Neural-network predictions for real and hypothetical materials (not calculations):

ML-r2SCAN meta-GGA gives NiMo6S8 [Fm-3m] an optical dielectric constant (imaginary part, 633 nm) of 12.

ML-r2SCAN meta-GGA gives Cu2PtSn [Pmmn, no. 59] an optical dielectric constant (imaginary part, 633 nm) of 10.

ML-r2SCAN meta-GGA predicts that TiV3Ga2Rh2 [P3m1, no. 156] has an optical dielectric constant (imaginary part, 633 nm) of 32.

ML-r2SCAN meta-GGA gives ScRh2Al5 [Immm, no. 71] an optical dielectric constant (imaginary part, 633 nm) of 19.

ML-r²SCAN+rVV10 gives Cs2AuGa7 [R-3m, no. 166] an optical dielectric constant (imaginary part, 633 nm) of 24.

ML-r2SCAN meta-GGA gives ScFe2Ga2B [P4/mmm] an optical dielectric constant (imaginary part, 633 nm) of 15.

ML-r2SCAN meta-GGA gives ZnCuRu2O5 [Amm2, no. 38] an optical dielectric constant (imaginary part, 633 nm) of 6.

ML-r2SCAN meta-GGA predicts that MgSn2Au2 [P4/mbm] has an optical dielectric constant (imaginary part, 633 nm) of 24.